Task: estimate the ML-r2SCAN+rVV10 result for the (302) surface of AgC2N3 (Pnma) (from the bulk band edges).
Answer: ionization energy 6.4 eV

Task: estimate the ML-r2SCAN meta-GGA result for monoclinic Y₂W₄O₁₅(011) surface (#14) (from the bulk band edges).
Answer: ionization energy 8.5 eV

Q: What does ML-HSE06 hybrid DFT give for the (001) surface of Ca4Zr3O10 (Pbca) (from the bulk band edges)?
A: The ionization energy is 5.7 eV.

Q: What does ML-r2SCAN meta-GGA give for monoclinic cadmium pyrotantalate(100) surface (#12) (from the bulk band edges)?
A: The ionization energy is 6.8 eV.

Task: estimate the ML-HSE06 hybrid DFT result for tetragonal AgZn₂BSe₄(100) surface (#82) (from the bulk band edges).
Answer: ionization energy 6.2 eV

Q: What does ML-HSE06 hybrid DFT give for orthorhombic YAlCO(100) surface (#33) (from the bulk band edges)?
A: The ionization energy is 3.8 eV.

Q: What does ML-HSE06 hybrid DFT give for triclinic MgHgP₂O₇(112) surface (#2) (from the bulk band edges)?
A: The ionization energy is 8.7 eV.

Task: estimate the ML-HSE06 hybrid DFT result for kesterite Ag₂CdSnS₄(112) surface (from the bulk band edges).
Answer: ionization energy 6.6 eV